Estimated by a model fitted to DFT

surrogate HSE06 gives Lu_Hf–Sc_Hf in polar orthorhombic hafnium oxide (Pca2_1) (remark: shallow levels aren't counted) a (+/0) CTL above the VBM of 0.53 eV.
ML-predicted r²SCAN predicts that Zn migration by the interstitial mechanism in SiC (F-43m) (3C, charge 0) has a migration barrier of 1.4 eV.